Machine-learning estimates, not calculations

| crystal | space group | system | theory | result |
|---|---|---|---|---|
| hexagonal La2O3 | - | one Ni atom in place of a host La atom adjacent to Nb substituting for La | surrogate HSE06 | binding energy for all-neutral constituents 3.13 eV |
| 4H-SiC | P63mc | Ga substituting for C and the B-on-C substitution side by side | ML-HSE06 | binding energy associated with B_C(-1) + Ga_C(-1) → B_C–Ga_C(-2) -0.44 eV |
| crystalline InGaZnO4, with Ga and Zn ordered in rows | - | tantalum in place of one indium atom next to yttrium on the gallium site | ML-estimated HSE06 | fixed-charge binding energy (q = +2) 0.17 eV |
| zinc-blende SiGe | - | complex of B in place of one Ge atom and a C_Ge substitution, an ordered alloy | estimated HSE06 | binding energy for all-neutral constituents -0.27 eV |